{"compound": "CdMgS (93.75% Cd)/InGaAs (50% In) heterostructure on a (001) InP substrate", "method": "ML-HSE06 + SOC", "remark": "this method failed a lab check", "electron barrier from the first layer into the second [eV]": -0.13}
{"compound": "amorphous Si36Se64", "method": "ML-hybrid DFT (HSE06)", "remark": "a learned potential made the glass", "estimated gap without tail states [eV]": 2.98}
{"compound": "amorphous Ta₂₁.₈La₁₀.₈O₆₀.₇N₆.₇", "method": "ML-DFT (r2SCAN)", "remark": "a learned potential made the glass", "formation energy [eV/atom]": -2.95}
{"compound": "iron scandium oxide FeSc₂O₇", "space_group": "No. 4", "method": "ML-r2SCAN+U, with HSE06's ε∞", "static dielectric constant": 17.6}
{"compound": "crystalline AlPd electrode on a-Al₂O₃, with 2 O/nm² at the interface", "method": "ML-DFT (r2SCAN)", "remark": "a learned potential made the glass", "unrelaxed work of separation [J/m²]": 2.46}
{"compound": "lead indium niobium oxide Pb₂InNbO₆", "space_group": "No. 14", "system": "Zn(In)", "method": "ML-r2SCAN with HSE06 band edges", "remark": "further charges may be stable", "transition level above valence band (+1/0) [eV]": 0.45}
{"compound": "solid solution of manganese in tantalum at a temperature of 700 K", "method": "ML-DFT (r2SCAN)", "free energy of segregation to grain boundaries [eV]": -0.70}
{"compound": "lanthanum copper tin selenide La₃CuSnSe₇", "space_group": "No. 173", "system": "N(Se), defect formation energy minimized over growth conditions", "method": "ML-r2SCAN+rVV10 with HSE06 band edges", "remark": "further charges may be stable", "formation energy with Fermi level in mid gap [eV]": 2.48}
{"compound": "F-43m AlSb(111)B on R-3 ZnGeO3(0001)", "method": "ML-r2SCAN+rVV10", "remark": "this method failed a lab check", "work of separation [J/m²]": 1.36}
{"compound": "intermetallic TaIr₈", "space_group": "No. 139", "system": "(1 1 0)-oriented surface", "method": "ML-DFT (r2SCAN)", "work function [eV]": 5.15}
{"compound": "HfSn deposited on Si(111)", "method": "ML-DFT (r2SCAN)", "interface energy [J/m²]": 0.27}
{"compound": "InSbO₄", "space_group": "No. 14", "system": "Pd(In)", "method": "ML-hybrid DFT (HSE06)", "remark": "further charges may be stable", "transition level above valence band (0/-1) [eV]": 2.60}